Throughout this document, values are a machine-learned model's estimates of what the named functional would produce, not calculations or measurements. Some random noise has been added.

The ML-HSE06 prediction for the trap binding energy (last interstitial only, all species neutral, positive if trapped) of the Zn4V cluster in silicon with interstitial Sc attached is about 2.1 eV.
In this work, the pair stabilization energy (energy saved by combining two neutral defects into a neutral complex) for the Sr_Ge substitutional defect and Pt substituting for Ge side by side in SiGe, ordered as zinc blende (the real alloy is random) at the ML-HSE06 level is 1.18 eV.
The ML-HSE06 value of the defect-pair binding energy for the Cl interstitial immediately neighbouring a single vanadium atom replacing W in WS2 (P63/mmc) (remark: all defects neutral) is 0.4 eV.
For reference, the ML-HSE06 association energy (energy released on pairing, with all species neutral) for a vacant O site with one Sn atom in place of a host Sr atom as its nearest neighbour in SrTiO3 is 0.5 eV.
The table lists the ML-r2SCAN separation energy per unit area (after relaxation, impurity kept on the side that minimizes the energy) for the Rh(111)/KTaO3(110) (cubic perovskite structure) junction incorporating F at a coverage of 1/3 ML (remark: not checked against measurements) as 1.5 J/m².
As for an extra Mn atom between lattice sites trapped by the B4V complex in germanium, the trapping energy (energy released when the neutral cluster binds one more neutral interstitial) with ML-HSE06 comes out at 3.2 eV.
Note that the ML-r2SCAN segregation energy (dopant energy at the best interface site minus that inside the semiconductor) for NiSi (MnP type) on SiGe(110) with interstitial Al at the interface (remark: an idealized interface) is -2.14 eV.
Within the ML-HSE06 approximation, the neutral-pair binding energy (positive when the pair is more stable than its separate neutral parts) for H at an interstitial site and an interstitial Li atom on neighbouring sites in germanium takes the value 1.2 eV.
